Estimated by a model fitted to DFT

Q: What does ML-r²SCAN+rVV10 give for a cubic VH2(110)/perovskite LaLuO3(100) junction (remark: this method failed a lab check: work of separation)?
A: The ideal work of separation is 1.88 J m⁻².

Q: What does ML-r²SCAN+rVV10 give for an orthorhombic BaPd(010)/rhombohedral LaAlO3(10-14) junction (remark: this method failed a lab check: work of separation)?
A: The ideal work of separation is 0.84 J m⁻².

Task: estimate the ML-r²SCAN+rVV10 result for a monoclinic SrBi2O4(100)/cubic PbS(100) junction.
Answer: ideal work of separation 0.33 J m⁻²

Task: estimate the ML-r²SCAN+rVV10 result for an orthorhombic ScGe2(021)/rhombohedral Ni3Se2(01-12) junction.
Answer: ideal work of separation 1.94 J m⁻²

Q: What does ML-r²SCAN+rVV10 give for Im-3m Nb(111) on Pm-3m ScPt3(111)?
A: The ideal work of separation is 3.95 J m⁻².

Q: What does ML-r²SCAN+rVV10 give for a L12 NbRh3(110)/fcc Al(111) junction?
A: The ideal work of separation is 4.84 J m⁻².

Q: What does ML-r²SCAN+rVV10 give for a hexagonal NbSi2(10-10)/orthorhombic KO(110) junction (remark: this method failed a lab check: work of separation)?
A: The ideal work of separation is 1.87 J m⁻².

Q: What does ML-r²SCAN+rVV10 give for P-3m1 Co2AlSi2(11-20) on Fm-3m CaF2(111) (remark: this method failed a lab check: work of separation)?
A: The ideal work of separation is 0.51 J m⁻².

Task: estimate the ML-r²SCAN+rVV10 result for a cubic BaMoO3(110)/hexagonal Pd2Ge(10-10) junction.
Answer: ideal work of separation 1.29 J m⁻²

Task: estimate the ML-r²SCAN+rVV10 result for an orthorhombic LaGaO3(001)/orthorhombic Sc2Se3(001) junction.
Answer: ideal work of separation 1.36 J m⁻²

Task: estimate the ML-r²SCAN+rVV10 result for P63/mmc Os(10-11) on Fm-3m TiC(100).
Answer: ideal work of separation 4.14 J m⁻²

Task: estimate the ML-r²SCAN+rVV10 result for a stannite Ag2ZnSnS4(001)/cubic FeS2(100) junction.
Answer: ideal work of separation 0.74 J m⁻²

Q: What does ML-r²SCAN+rVV10 give for a β-W(110)/hexagonal Sc5Ge3(10-10) junction?
A: The ideal work of separation is 3.63 J m⁻².

Task: estimate the ML-r²SCAN+rVV10 result for a trigonal ZrTe2(0001)/trigonal NiTe2(0001) junction.
Answer: ideal work of separation 0.44 J m⁻²

Task: estimate the ML-r²SCAN+rVV10 result for a monoclinic Ta6S(001)/tetragonal Sn(110) junction.
Answer: ideal work of separation 3.48 J m⁻²

Task: estimate the ML-r²SCAN+rVV10 result for a rutile RuO2(101)/α-B6O(10-11) junction (remark: this method failed a lab check: work of separation).
Answer: ideal work of separation 3.91 J m⁻²

Task: estimate the ML-r²SCAN+rVV10 result for a Ni(111)/LiCl(001) (rock salt structure) stack (remark: this method failed a lab check: a work of adhesion's change between two substrates).
Answer: ideal work of separation 0.5 J m⁻²

Task: estimate the ML-r²SCAN+rVV10 result for P213 CoSi(111) on Pnma Mg2SiO4(101) (remark: this method failed a lab check: work of separation).
Answer: ideal work of separation 1.56 J m⁻²

Task: estimate the ML-r²SCAN+rVV10 result for Fd-3m Ti2C(110) on Im-3m Fe(100).
Answer: ideal work of separation 3.93 J m⁻²

Q: What does ML-r²SCAN+rVV10 give for a trigonal Co2AlSi2(11-20)/hexagonal TaSi2(10-10) junction?
A: The ideal work of separation is 3.44 J m⁻².

Task: estimate the ML-r²SCAN+rVV10 result for an orthorhombic Pt2Ge3(100)/SiC(110) [F-43m] junction (remark: this method failed a lab check: work of separation).
Answer: ideal work of separation 2.62 J m⁻²

Task: estimate the ML-r²SCAN+rVV10 result for an α-Pa(101)/hexagonal Ni3N(11-21) junction.
Answer: ideal work of separation 6.51 J m⁻²

Task: estimate the ML-r²SCAN+rVV10 result for I41/amd TiO2(101) on Ama2 Sr2SnS4(010).
Answer: ideal work of separation 0.66 J m⁻²

Task: estimate the ML-r²SCAN+rVV10 result for I4/mmm In(110) on I41/amd ZrSiO4(110) (remark: this method failed a lab check: work of separation).
Answer: ideal work of separation 0.36 J m⁻²